ML-r²SCAN+rVV10 predicts that amorphous YZnGeS (atomic ratio Y:Zn:Ge:S = 30:12:26:32) (remark: a learned potential made the glass) has a density ρ of 4.82 g/cm^3.
ML-r²SCAN+rVV10 gives amorphous GaPTe (atomic ratio Ga:P:Te = 34:38:28) (remark: a learned potential made the glass) a density ρ of 4.61 g/cm^3.
ML-r²SCAN+rVV10 predicts that amorphous Sn–In–Si–O (26.5 at.% Sn, 4.1 at.% In, 3.4 at.% Si and 66 at.% O) (remark: a learned potential made the glass) has a density ρ of 6.21 g/cm^3.
ML-r²SCAN+rVV10 predicts that amorphous Hf–Si–B–O (19.6 at.% Hf, 11.2 at.% Si, 3 at.% B and 66.2 at.% O) (remark: a learned potential made the glass) has a density ρ of 6.34 g/cm^3.
ML-r²SCAN+rVV10 gives amorphous ZrTe9 (remark: a learned potential made the glass) a density ρ of 5.62 g/cm^3.
ML-r²SCAN+rVV10 gives amorphous In–Zn–Mg–O (21.4 at.% In, 12.9 at.% Zn, 10.3 at.% Mg and 55.4 at.% O) (remark: a learned potential made the glass) a density ρ of 5.84 g/cm^3.
ML-r²SCAN+rVV10 predicts that amorphous InCaAs (atomic ratio In:Ca:As = 65:18:17) (remark: a learned potential made the glass) has a density ρ of 5.59 g/cm^3.
ML-r2SCAN gives amorphous CaTiBa (atomic ratio Ca:Ti:Ba = 51:37:12) (remark: a learned potential made the glass) a density ρ of 2.64 g/cm^3.
ML-r²SCAN+rVV10 gives amorphous Ge18Te51S31 (remark: a learned potential made the glass) a density ρ of 4.52 g/cm^3.
ML-r²SCAN+rVV10 gives amorphous Bi39B36Ti25 oxide (remark: a learned potential made the glass) a density ρ of 5.90 g/cm^3.
ML-r²SCAN+rVV10 predicts that amorphous Si–Ti–Al–O (23.2 at.% Si, 5.8 at.% Ti, 5.1 at.% Al and 65.8 at.% O) (remark: a learned potential made the glass) has a density ρ of 2.47 g/cm^3.
ML-r2SCAN predicts that amorphous Fe8HfB (remark: a learned potential made the glass) has a density ρ of 8.68 g/cm^3.
ML-r²SCAN+rVV10 gives amorphous Hf–Al–O–N (27.5 at.% Hf, 11.8 at.% Al, 36.4 at.% O and 24.3 at.% N) (remark: a learned potential made the glass) a density ρ of 8.38 g/cm^3.
ML-r²SCAN+rVV10 gives amorphous Si68B19Sb13 oxide (remark: a learned potential made the glass) a density ρ of 2.62 g/cm^3.
ML-r2SCAN predicts that amorphous CoTaP (atomic ratio Co:Ta:P = 62:9:29) (remark: a learned potential made the glass) has a density ρ of 8.97 g/cm^3.
ML-r²SCAN+rVV10 predicts that amorphous Si–Zn–O–N (23.2 at.% Si, 18.2 at.% Zn, 46.9 at.% O and 11.7 at.% N) (remark: a learned potential made the glass) has a density ρ of 3.55 g/cm^3.
ML-r²SCAN+rVV10 predicts that amorphous GeSiTe (atomic ratio Ge:Si:Te = 16:19:65) (remark: a learned potential made the glass) has a density ρ of 4.78 g/cm^3.
ML-r²SCAN+rVV10 gives amorphous Al71Mg20Fe9 oxide (remark: a learned potential made the glass) a density ρ of 3.25 g/cm^3.
ML-r²SCAN+rVV10 gives amorphous Ta–La–Ba–O (25.2 at.% Ta, 3.3 at.% La, 1.8 at.% Ba and 69.7 at.% O) (remark: a learned potential made the glass) a density ρ of 7.38 g/cm^3.
ML-r²SCAN+rVV10 predicts that amorphous Si–La–O–N (24.5 at.% Si, 11.5 at.% La, 59.5 at.% O and 4.5 at.% N) (remark: a learned potential made the glass) has a density ρ of 3.90 g/cm^3.
ML-r²SCAN+rVV10 predicts that amorphous Sb9In5Se31Te55 (remark: a learned potential made the glass) has a density ρ of 5.50 g/cm^3.
ML-r²SCAN+rVV10 gives amorphous WTe (atomic ratio W:Te = 14:86) (remark: a learned potential made the glass) a density ρ of 6.06 g/cm^3.
ML-r²SCAN+rVV10 gives amorphous B70La25Si5 oxynitride with 31% N (remark: a learned potential made the glass) a density ρ of 3.73 g/cm^3.
ML-r²SCAN+rVV10 predicts that amorphous Hf–Al–Zr–O–N (27.2 at.% Hf, 7.4 at.% Al, 4.3 at.% Zr, 35.5 at.% O and 25.7 at.% N) (remark: a learned potential made the glass) has a density ρ of 8.51 g/cm^3.